Within ML-r2SCAN+rVV10, the Ag(001)/Nb2C(01−12) (anti-CdI2 structure) interface (remark: this method failed a lab check) is found to have an interfacial cleavage energy of 2.54 J m⁻².
Within ML-r2SCAN meta-GGA, Ta3Ga2 in P4/mbm is found to have a modulus of rigidity (G) of 123 GPa.
Within ML-r2SCAN meta-GGA, BaAu2As2 in I4/mmm is found to have a bulk resistivity at room temperature of 61 uOhm cm.
Within ML-r2SCAN+rVV10, melt-quenched amorphous Si0.93Ba0.07O1.53N0.27 (remark: a learned potential made the glass) is found to have a Young's modulus of 80 GPa.